# A fitted model's guesses for possibly hypothetical materials (not first-principles results)

crystal, symmetry, functional, remark, result
triclinic Sb₂O₅, P-1, ML-r2SCAN, -, estimated bandgap 1.39 eV
PtTe2 on β-Ga2O3(001), -, ML-r2SCAN with HSE06 band edges, this method failed a lab check, Φ_Bn 1.07 eV